Rough figures, taken from calculations and perturbed at random

## ordered Hf₀.₅Zr₀.₅O₂ [No. 7], silicon on the hafnium site complexed with lanthanum on the hafnium site, long-range-ordered alloy
approximate HSE06 results
remark: La_Hf–Si_Hf(-1) can rearrange into a lower defect; some electrons of La_Hf–Si_Hf(-3) may be the host's own
charge-state transition level (−/3−) referenced to the VBM: 5.16 eV

## monoclinic HfO2 [P21/c], Sr on Hf's site next to a vacancy of O
approximate HSE06 results
charge-state transition level (−/2−) referenced to the VBM: 5.02 eV

## 2H-moly disulfide [No. 194], vacant sulfur site complexed with fluorine on the sulfur site
approximate HSE06 results
charge-state transition level (0/−) referenced to the VBM: 0.56 eV

## diamond (carbon), sulfur at a substitutional site complexed with oxygen at a substitutional site
approximate HSE06 results
remark: O_C–S_C(0) has rearranged away from the named sites
charge-state transition level (+/0) referenced to the VBM: 1.43 eV

## gallium mononitride (GaN), native nitrogen interstitial complexed with phosphorus on the nitrogen site
approximate HSE06 results
remark: P_N–N_i(+3) has rearranged away from the named sites
charge-state transition level (3+/+) referenced to the VBM: 1.51 eV

## indium monophosphide (InP), vacant phosphorus site complexed with beryllium on the indium site
approximate HSE06 results
charge-state transition level (2+/0) referenced to the VBM: 1.22 eV

## gallium monoarsenide (GaAs), vacant arsenic site complexed with a gallium antisite on the arsenic site
approximate HSE06 results
remark: Ga_As–v_As can rearrange into a lower defect
charge-state transition level (2+/+) referenced to the VBM: -0.04 eV

## theta-aluminum(III) oxide [No. 12], vacant aluminum site complexed with nitrogen on the oxygen site
approximate HSE06 results
remark: N_O–v_Al(-3) may not be converged; N_O–v_Al(-4) may not be converged; N_O–v_Al can rearrange into a lower defect
charge-state transition level (3−/4−) referenced to the VBM: 4.1 eV

## α-quartz silicon(IV) oxide, phosphorus on the silicon site complexed with fluorine on the oxygen site
approximate HSE06 results
charge-state transition level (0/2−) referenced to the VBM: 6.92 eV

## elemental silicon (Si), hydrogen in an interstitial position complexed with tin at a substitutional site
approximate HSE06 results
charge-state transition level (+/−) referenced to the VBM: 1.4 eV

## HfSiO4 [I41/amd], N on O's site next to Si on Hf's site
approximate HSE06 results
remark: N_O–Si_Hf(+5) may not be converged; N_O–Si_Hf(+4) may not be converged
charge-state transition level (5+/4+) referenced to the VBM: 0.68 eV

## 2H-tungsten(IV) selenide, rhenium on the tungsten site complexed with nitrogen on the selenium site
approximate HSE06 results
remark: at or just beyond a band edge in HSE06
charge-state transition level (+/0) referenced to the VBM: 0.61 eV

## beta-trisilicon tetranitride, silicon antisite on the nitrogen site complexed with phosphorus on the silicon site
approximate HSE06 results
remark: P_Si–Si_N(-1) can rearrange into a lower defect; P_Si–Si_N(-2) can rearrange into a lower defect; P_Si–Si_N can rearrange into a lower defect
charge-state transition level (−/2−) referenced to the VBM: 4.81 eV

## anatase TiO2 [I41/amd], Mg on Ti's site next to N on O's site
approximate HSE06 results
charge-state transition level (0/3−) referenced to the VBM: 2.58 eV

## beta-gallium sesquioxide, vacant gallium site complexed with zinc on the gallium site
approximate HSE06 results
remark: Zn_Ga–v_Ga(-3) may not be converged; Zn_Ga–v_Ga can rearrange into a lower defect
charge-state transition level (0/3−) referenced to the VBM: 1.82 eV

## aluminium nitride (AlN), vacant aluminum site complexed with beryllium on the aluminum site
approximate HSE06 results
remark: Be_Al–v_Al(-4) may not be converged; Be_Al–v_Al can rearrange into a lower defect
charge-state transition level (3−/4−) referenced to the VBM: 3.97 eV

## monoclinic zirconium(IV) oxide, nitrogen on the oxygen site complexed with aluminum on the zirconium site
approximate HSE06 results
remark: the host may rearrange around Al_Zr–N_O(0)
charge-state transition level (2+/0) referenced to the VBM: 2.07 eV

## magnesium monoxide (MgO), vacant magnesium site complexed with sodium on the magnesium site
approximate HSE06 results
charge-state transition level (+/0) referenced to the VBM: 0.4 eV

## rhombohedral LaAlO3 [R-3c], Ca on La's site next to Sr on La's site
approximate HSE06 results
charge-state transition level (0/−) referenced to the VBM: 0.72 eV

## 4H-carborundum [No. 186], vacant carbon site complexed with phosphorus on the silicon site
approximate HSE06 results
charge-state transition level (+/0) referenced to the VBM: 1.62 eV

## gallium(III) antimonide (GaSb), silicon on the antimony site complexed with a gallium antisite on the antimony site
approximate HSE06 results
charge-state transition level (−/2−) referenced to the VBM: -0.3 eV

## alpha-quartz GeO2 [P3121], N on O's site next to Si on Ge's site
approximate HSE06 results
charge-state transition level (+/0) referenced to the VBM: 1.59 eV

## diamond-cubic Ge [Fd-3m], Ga on Ge's site next to interstitial O
approximate HSE06 results
remark: at or just beyond a band edge in HSE06
charge-state transition level (+/−) referenced to the VBM: 0.19 eV

## gallium monophosphide (GaP), vacant phosphorus site complexed with magnesium on the gallium site
approximate HSE06 results
charge-state transition level (2+/0) referenced to the VBM: 0.03 eV